compound	symmetry	theory	energy of cohesion [eV/atom]
Ge1 Ir1 O6 Ru1	P-31m, trigonal	ML-r²SCAN	4.96